ML-r2SCAN gives Sr2AuHf3 (R-3) an interband ε_2 at 0.5 eV of 46. ML-r2SCAN predicts that NaAuIn3Sn (Cmcm) has an interband ε_2 at 0.5 eV of 93. ML-r2SCAN gives MnNiPdAu (I-4m2) an interband ε_2 at 0.5 eV of 47. ML-r2SCAN predicts that Zr2AsPS2 (Imm2) has an interband ε_2 at 0.5 eV of 14.3. ML-r2SCAN predicts that SrTi6VAs4C4 (P3m1) has an interband ε_2 at 0.5 eV of 40.5. ML-r2SCAN predicts that YScIr (Amm2) has an interband ε_2 at 0.5 eV of 57. ML-r2SCAN gives Ba2Au4Al5 (Fmmm) an interband ε_2 at 0.5 eV of 58. ML-r2SCAN predicts that La2Au4B3Al (P1) has an interband ε_2 at 0.5 eV of 61. ML-r2SCAN gives Ti2Nb4Ge5 (Ibam) an interband ε_2 at 0.5 eV of 69. ML-r2SCAN predicts that BaRuSn2 (Cmcm) has an interband ε_2 at 0.5 eV of 41.7. ML-r2SCAN gives NiCuS (P4/nmm) an interband ε_2 at 0.5 eV of 30.4. ML-r2SCAN gives LaAlSrGe2 (I-4m2) an interband ε_2 at 0.5 eV of 20.3. ML-r2SCAN gives TiTaGeB (P-6m2) an interband ε_2 at 0.5 eV of 37.2. ML-r2SCAN predicts that MgSiAlGa (F-43m) has an interband ε_2 at 0.5 eV of 37.0. ML-r2SCAN gives GdFe2SiAs (Cmcm) an interband ε_2 at 0.5 eV of 37.3. ML-r2SCAN predicts that Sc5Ge4O (I4) has an interband ε_2 at 0.5 eV of 39.1. ML-r²SCAN+rVV10 gives Ba7SnAu14I48Cl2 (P-4m2) an interband ε_2 at 0.5 eV of 4.6. ML-r2SCAN predicts that As2Ir6SiSb (C2/m) has an interband ε_2 at 0.5 eV of 42.5. ML-r2SCAN predicts that Y6PdSi2 (P-62m) has an interband ε_2 at 0.5 eV of 46. ML-r2SCAN predicts that Zr4Al4Ge3Bi2C2 (R-3m) has an interband ε_2 at 0.5 eV of 38.1. ML-r2SCAN predicts that RuNi12In3 (P4/mmm) has an interband ε_2 at 0.5 eV of 91. ML-r2SCAN gives Nb3Ni2B6Ru4 (P2_1/m) an interband ε_2 at 0.5 eV of 66. ML-r2SCAN gives Y3RuGa3Sn2 (Pmn2_1) an interband ε_2 at 0.5 eV of 25.0. ML-r2SCAN predicts that Zn4As2P (Fd-3m) has an interband ε_2 at 0.5 eV of 30.1. ML-r2SCAN predicts that LaTiN2 (Pmmn) has an interband ε_2 at 0.5 eV of 23.4. ML-r2SCAN gives Zn4Fe8Pd9Au3 (P4/mmm) an interband ε_2 at 0.5 eV of 84. ML-r2SCAN predicts that Sc12Co5Bi (Immm) has an interband ε_2 at 0.5 eV of 46. ML-r2SCAN gives YAu (Cmcm) an interband ε_2 at 0.5 eV of 62. ML-r²SCAN+rVV10 predicts that Ag3As2 (P4/mmm) has an interband ε_2 at 0.5 eV of 50. ML-r2SCAN gives Ca2Al7Si (P-4m2) an interband ε_2 at 0.5 eV of 30.7. ML-r2SCAN predicts that Ti4Sb3 (I-43d) has an interband ε_2 at 0.5 eV of 58. ML-r2SCAN predicts that Ru2IrP (Cmcm) has an interband ε_2 at 0.5 eV of 67.